Estimates, from a fitted model

Columns: ML-estimated shear modulus μ [gigapascals]; ML-estimated thermal conductivity [W/mK]; ML-estimated melting point [K]; ML-estimated enthalpy of formation [eV/atom]; ML-estimated atomic volume Ω [Å³/atom]
AgNiBe2Cs2F9 16.9, 0.92, 922, -2.87, 15.4
MgGeAs2 27.4, 8.4, 1056, -0.34, 24
LuSeBO2 20.9, 4.54, 1450, -2.65, 17.9
Gd5Si5Nb4 58, 9.1, 2036, -0.72, 21
Al0.768Au0.032Co6.32W0.88 101, 19.4, 1547, -0.09, 11.6
ScCl2 15.2, 5.4, 1038, -2.21, 23
VTiSm 24.7, 4.83, 1295, 0.01, 21
cubic LuNi0.9Co0.1Sb (F-43m) 62, 2.97, 1706, -0.89, 20
HfSrSb 33.3, 7.5, 2029, -0.80, 29
KCaOs4As4 43.1, 8.0, 1753, -0.32, 19.3
Zn2Si 51, 8.5, 991, -0.06, 17.4
FeMn8Er2Y8Si16 72, 2.47, 1710, -0.71, 17.1
Ni2Ga2TiMg 61, 17.4, 1285, -0.46, 14.5
Kr0.9Pr0.1 2.70, 3.73, 203, -0.75, 44
KCl0.6F0.4 11.8, 3.26, 994, -2.51, 26
PPd 48.0, 17.7, 1154, -0.49, 15.5
tetragonal Al2NbTaO8 (P42/mnm) 114, 3.37, 1929, -3.21, 10.3
Na0.92Ca0.032Al0.968Mg0.08Si2O6 84, 5.6, 1657, -3.17, 10.1
La2Br3N 18.8, 1.36, 1315, -2.24, 27
NbC2 208, 61, 2954, -0.34, 9.7
ZrGa0.7948Sb0.1403 69, 8.3, 1992, -0.74, 19.6
Mg2Si0.49Sn0.5Bi0.005As0.005 39.6, 3.69, 1182, -0.25, 24
Ta0.8244Hf0.0916B2 224, 62, 3348, -0.69, 8.9
RuS1.6745Se0.2955 122, 13.2, 1805, -0.68, 15.1
Na0.94Ca0.032Al0.968Mg0.06Si2O6 84, 5.7, 1657, -3.17, 10.1
AgTa4C3 120, 26.1, 2764, -0.53, 12.9
V0.94C0.06 50.0, 20.5, 1972, -0.10, 13.2
B0.2Cr0.8NbO4 93, 3.07, 1923, -2.69, 11.2
Pd0.9Ir0.1 57, 52, 1698, 0.04, 14.7
Mn0.99Co0.01F2 30.6, 4.74, 1286, -2.95, 13.1
Mg3Si2 43.8, 5.8, 1260, -0.18, 20
Nd2In4Ge2PbO14 49.2, 1.70, 1686, -2.26, 13.5